Estimated by a model fitted to DFT

When a rhombohedral Pt$_{3}$Te$_{4}$(0001)/C15 NdMg$_{2}$(111) stack is calculated with surrogate r2SCAN+rVV10, the ideal work of separation (W$_{sep}$) is 1.92 J/m².